ML estimates for possibly hypothetical materials (not first-principles results)

Ge$_7$As$_2$Se$_{17}$ [P3$_1$, #144] by ML-r2SCAN+rVV10 => isotope-pure κ$_{ph}$ at T = 300 K, averaged over directions (BTE, r2SCAN) 0.7 W/(m·K)
RaSnO3 [Pnma] by ML-DFT (r2SCAN) => isotope-pure κ$_{ph}$ at T = 300 K, averaged over directions (BTE, r2SCAN) 5 W/(m·K)
Cd$_3$Mg(OH)$_6$F$_2$ [R$\bar{3}$m, #166], temperature: 300 K by ML-r2SCAN+U => monoisotopic lattice thermal conductivity 5 W/(m·K)
LiHfNiAl [F$\bar{4}$3m, #216], temperature: 300 K by ML-DFT (r2SCAN) => monoisotopic lattice thermal conductivity 17 W/(m·K)